Estimated by a model fitted to DFT

Within ML-estimated HSE06, substitutional Si on the Hf sublattice beside Ni on the Hf site in HfO2 (space group Pca21) is found to have an energy lowering upon pairing, Ni_Hf(-3) + Si_Hf(-2) → Ni_Hf–Si_Hf(-5) of -0.15 eV.